Output of a DFT surrogate for known or invented materials (not calculations):

## Cu$_{5}$MgP$_{2}$ (Immm, No. 71)
ML-r²SCAN results
ρλ along the worst axis: 16.4 ×10⁻¹⁶ Ω m²